Estimated by a model fitted to DFT

hexagonal Zn(0001)/WC-type ZrTe(11-20) was studied in surrogate r2SCAN+rVV10, where its W_sep equals 1.31 J/m².
CsCl-type LiTl(110)/orthorhombic ScGe2(021) was studied in surrogate r2SCAN+rVV10, where its W_sep equals 1.39 J/m².
the AgMg(110)/MgF2(100) interface was studied in surrogate r2SCAN+rVV10 (remark: this method failed a lab check: a work of adhesion's change between two substrates), where its W_sep equals 0.43 J/m².
Within surrogate r2SCAN+rVV10, tetragonal ZnCN2(110)/orthorhombic K2Se3(110) is found to have a W_sep of 0.44 J/m².